Estimates, from a fitted model

Columns: ML-estimated Debye temperature Θ_D [kelvin]; ML-estimated atomic volume [Å³]; ML-estimated bulk modulus [gigapascals]; ML-estimated enthalpy of formation [eV/atom]; ML-estimated room-temperature thermal conductivity [W/m·K]
Mn$_{0.92}$Ni$_{0.08}$Sb$_{3}$: 243, 24, 61, -0.10, 4.6
Si$_{3}$H$_{3}$C$_{2}$: 544, 12.4, 38, -0.06, 20
La$_{0.95}$Pr$_{0.05}$Cu$_{0.97}$Sb$_{2}$: 232, 25, 73, -0.8, 16
TmGe2C2: 373, 14.5, 120, -0.19, 20
P4/nmm Na0.53Al0.98Si1.47Ga0.014: 405, 20, 56, -0.09, 6.7
GdCo$_{6}$Si$_{4}$: 496, 12.7, 180, -0.59, 17
V0.71Ta0.29: 297, 15.1, 190, -0.09, 14
HoAu$_{4}$Ga$_{8}$: 232, 17.7, 100, -0.36, 17